ML estimates for possibly hypothetical materials (not simulated directly).

Si16SeS31 in P6_322 / ML-r2SCAN / estimated SOC-corrected band gap 2.65 eV